Machine-learning estimates, not calculations

- Fm-3m Yb(111) on I41/amd Sn(101): ML-predicted r2SCAN+rVV10 W_sep 1.8 J/m2
- LaCuO3(11-20)/BiI3(01-12): ML-predicted r2SCAN+rVV10 (remark: this method failed a lab check: work of separation) W_sep 0.4 J/m2
- Cu3Au(111) on TiN(110) (rock salt structure): ML-predicted r2SCAN+rVV10 (remark: this method has passed no lab check, and failed one on pairs that react) W_sep 2.6 J/m2
- LaRu2(111)/Ti2C(111): ML-predicted r2SCAN+rVV10 W_sep 3.3 J/m2
- CdZnTe2(112) [zincblende (110)]/NaRhO2(10-14): ML-predicted r2SCAN+rVV10 W_sep 1 J/m2
- Ga(111)/PtSn(10-10): ML-predicted r2SCAN+rVV10 W_sep 1.8 J/m2
- MoB2(10-11)/Au(110): ML-predicted r2SCAN+rVV10 W_sep 3 J/m2
- Au(111)/GaO2H(100): ML-predicted r2SCAN+rVV10 (remark: this method failed a lab check: work of separation) W_sep 0.4 J/m2